Estimates from a network trained on simulations (not simulated directly)

When interstitial H in As2Se3 (R-3m) is calculated with an ML model of the study of a defect (r²SCAN+rVV10, against HSE06's band edges) (remark: further charges may be stable), the defect formation energy (DFE) with EF at the center of the band gap, under defect-favoring growth conditions is 1.19 eV.
We ran an ML model of the study of a defect (r²SCAN, against HSE06's band edges) on interstitial H in Zr7SnO16 (P1) (remark: further charges may be stable) and found that its defect formation energy (DFE) with EF at the center of the band gap, under defect-favoring growth conditions is 0.50 eV.
When a native Zn interstitial in BaZn2N2 (P-3m1) (at the chemical potential limit most favorable to the defect) is calculated with ML-r²SCAN with HSE06 band edges (remark: further charges may be stable), the defect formation enthalpy with the Fermi energy at midgap is 1.78 eV.
We ran an ML model of the study of a defect (r²SCAN+rVV10, against HSE06's band edges) on interstitial H in C7N2S2F5 (C2/c) (remark: further charges may be stable) and found that its defect formation energy (DFE) with EF at the center of the band gap, under defect-favoring growth conditions is 1.12 eV.